ML estimates for real and hypothetical materials (not simulated directly).

| formula | space group | method | bulk modulus [GPa] |
|---|---|---|---|
| Ti2GaMg5 | Pbam | ML-r²SCAN | 64 |